Sr₃LaVO₁₁ in No. 141 by ML-r²SCAN → vibrational free energy (50 K) 61 meV/atom